Estimates from a network trained on simulations for materials that may not exist (not calculations)

When F6 H2 Mn1 (#15) is calculated with ML-r2SCAN+U+rVV10, the hole effective mass is 10.4 mₑ.

We ran ML-HSE06 with spin–orbit coupling on the junction between In0.625Al0.25Ga0.125As and Ga0.125In0.875P, pseudomorphic on GaAs(001) (remark: this method failed a lab check) and found that its barrier height for holes going from In0.625Al0.25Ga0.125As to In0.875Ga0.125P is 0.43 eV.

We ran ML-r2SCAN+rVV10 on P6_3/mmc Er(10-10) grown on Fd-3m ZnAl2S4(110) (remark: this method failed a lab check) and found that its work of interfacial separation is 2.32 J/m^2.

We ran ML-DFT-HSE06 on K2 Np1 O12 S2 Y1 Zr1 (#8) and found that its predicted energy band gap is 3.30 eV.

When the (0001) facet of nickel(II) selenide (#166) is calculated with ML-RPBE, the energy of adsorption of OOH (GGA-RPBE) is 4.64 eV.

When Na incorporated on the Ca sublattice (Na_Ca) in calcium selenide (#225) is calculated with ML-r2SCAN+rVV10 with HSE06 band edges (remark: further charges may be stable), the (-1/0) defect level above the top of the valence band is 0.23 eV.

When P31c Ge3N4(10-10) on Cmc21 BaZnF4(010) is calculated with ML-r2SCAN+rVV10 (remark: this method failed a lab check), the work of interfacial separation is 0.98 J/m^2.

We ran ML-r2SCAN+rVV10 on Sb2Te3 monolayer/CoSi2(110) and found that its work per unit area to rigidly separate the interface is 1.19 J/m^2.